Approximate values from a learned model for real and hypothetical materials

According to ML-r2SCAN+U, SrMnO2I (Cmcm) has a modulus of rigidity of 23.8 GPa.
At the ML-r²SCAN level, the monoclinic Sc6NbW3(10-2) surface (P2_1/m, No. 11) shows a surface energy σ of 1.50 J/m².